Rough figures, taken from calculations and perturbed at random

We ran approximate HSE06 on Si on Hf's site next to Zr on Hf's site in HfO2 [Pca21] and found that its energy of the +1/0 transition above the valence band top is 1.25 eV.
When an interstitial H atom and substitutional Sn on the In site side by side in zinc-blende InP is calculated with approximate HSE06, the binding energy with the Fermi level at the conduction band's bottom is 0.9 eV.